* Ga2TeS2 (Cc), interstitial H, in the growth that favours it most: ML-r²SCAN+rVV10 with HSE06 band edges (remark: further charges may be stable) defect formation energy at mid-gap 1.37 eV
* amorphous NbTaOx (Nb:Ta = 91:9): ML-r²SCAN with HSE06's shift (remark: a learned potential made the glass; this method failed a lab check) estimated Tauc band gap 4.15 eV
* Sc3Ru (Immm): ML-r2SCAN enthalpy of formation -0.36 eV per atom
* amorphous Ti49H30Si21 at 1.751 g/cm³: ML-r²SCAN+rVV10 (remark: a learned potential made the glass) formation energy E_f -0.41 eV per atom
* molybdenum containing dissolved calcium at 600 kelvin: ML-r2SCAN Gibbs energy of GB segregation -1.48 eV
* crystalline Hf3AlC4/SiO2 interface: ML-r2SCAN (remark: a learned potential made the glass; this method failed a lab check) effective metal work function 3.72 eV
* HfNi2Si2 on top of diamond(100): ML-r²SCAN with HSE06 band edges (remark: this method failed a lab check) n-SBH 4.32 eV
* orthorhombic GaP3Sr3(001) surface (Pnma), from the bulk band edges: ML-HSE06 IP 2.70 eV
* KBa2AcF8 (I-4m2): ML-r2SCAN estimated band-gap energy 7.41 eV
* amorphous Al0.52Te0.48O1.74: ML-r²SCAN+rVV10 (remark: a learned potential made the glass) density 4.50 g/cm^3
* Cd(0001) on KBr(001) (rock salt structure): ML-r²SCAN+rVV10 with HSE06 band edges n-SBH 2.37 eV
* Si covered by N2Ti2O7: ML-r²SCAN with hybrid band edges (remark: a learned potential made the glass; this method failed a lab check) ΔEc (N2Ti2O7 relative to Si) 0.31 eV